Task: estimate the ML-r²SCAN result for cubic Y7AlTeMo3O24 in Pm-3m, No. 221.
Answer: vibrational free energy (100 K) 66.7 meV/atom

Task: estimate the ML-r2SCAN+U result for monoclinic TbLi3Fe4O12 in P2/c, No. 13.
Answer: vibrational free energy (100 K) 68.2 meV/atom

Task: estimate the ML-r2SCAN+U result for triclinic Mg2FeWO6 in P1, No. 1.
Answer: vibrational free energy (100 K) 68.9 meV/atom

Q: What does ML-r²SCAN give for monoclinic Mg6Al3GaN8 in P21/c, No. 14?
A: The vibrational free energy (100 K) is 79.2 meV/atom.

Q: What does ML-r²SCAN give for monoclinic Cu4Ag3Au2 in C2/m, No. 12?
A: The vibrational free energy (100 K) is 16.0 meV/atom.

Q: What does ML-r²SCAN give for orthorhombic Cu3HgTi4O12 in Cmcm, No. 63?
A: The vibrational free energy (100 K) is 62.2 meV/atom.

Task: estimate the ML-r2SCAN+U result for trigonal BaFeRuO6 in P312, No. 149.
Answer: vibrational free energy (100 K) 64.6 meV/atom

Q: What does ML-r²SCAN give for rhombohedral Ba4AgF10 in R-3m, No. 166?
A: The vibrational free energy (100 K) is 29.7 meV/atom.

Q: What does ML-r2SCAN+rVV10 give for monoclinic SrLi2AgRu2F16 in P21/c, No. 14?
A: The vibrational free energy (100 K) is 50.7 meV/atom.

Task: estimate the ML-r²SCAN result for rhombohedral Be3RhO6 in R-3, No. 148.
Answer: vibrational free energy (100 K) 92.7 meV/atom

Q: What does ML-r²SCAN give for BiAlO3 in Pnma?
A: The vibrational free energy (100 K) is 61.9 meV/atom.

Q: What does ML-r²SCAN give for Na4Hf8CdCu3O22 in P21?
A: The vibrational free energy (100 K) is 57.6 meV/atom.

Q: What does ML-r2SCAN+rVV10 give for trigonal Mg2Al2Se4S in P-3m1, No. 164?
A: The vibrational free energy (100 K) is 34.4 meV/atom.

Task: estimate the ML-r2SCAN+U result for rhombohedral Zn2ScV3O8 in R-3, No. 148.
Answer: vibrational free energy (100 K) 67.3 meV/atom

Q: What does ML-r²SCAN give for monoclinic ZrPdAs in C2, No. 5?
A: The vibrational free energy (100 K) is 22.8 meV/atom.

Q: What does ML-r²SCAN give for monoclinic AlGa2SbAs2 in C2, No. 5?
A: The vibrational free energy (100 K) is 30.0 meV/atom.

Task: estimate the ML-r²SCAN result for monoclinic Zr2Be2Pb2O9 in C2/c, No. 15.
Answer: vibrational free energy (100 K) 68.2 meV/atom

Task: estimate the ML-r²SCAN result for monoclinic KNbSe(AsSe4)Br in Cm, No. 8.
Answer: vibrational free energy (100 K) 17.3 meV/atom

Q: What does ML-r²SCAN give for triclinic SmSnS in P-1, No. 2?
A: The vibrational free energy (100 K) is 20.5 meV/atom.

Task: estimate the ML-r2SCAN+U result for monoclinic CaMg2O4 in P2/c, No. 13.
Answer: vibrational free energy (100 K) 68.1 meV/atom

Task: estimate the ML-r2SCAN+U result for trigonal SrMn(PO4)2 in P-3, No. 147.
Answer: vibrational free energy (100 K) 88.7 meV/atom

Q: What does ML-r2SCAN+rVV10 give for trigonal Ca2Sn2AsP3 in P312, No. 149?
A: The vibrational free energy (100 K) is 29.6 meV/atom.

Task: estimate the ML-r²SCAN result for rhombohedral Mg2FeSbO6 in R3, No. 146.
Answer: vibrational free energy (100 K) 72.5 meV/atom

Q: What does ML-r²SCAN give for BiPS4 in P21/m?
A: The vibrational free energy (100 K) is 37.3 meV/atom.